| compound | space group | method | remark | result |
|---|---|---|---|---|
| amorphous Sb19As16Se46Te19 | - | ML-r2SCAN+rVV10 | a learned potential made the glass | elastic modulus 18.0 GPa |
| PdTa2O6 | C2, no. 5 | ML-hybrid DFT (HSE06) | - | estimated electronic band gap 2.59 eV |